GeZnSn4 [P4/mmm, no. 123]
functional: ML-r²SCAN
bulk elastic modulus: 52 GPa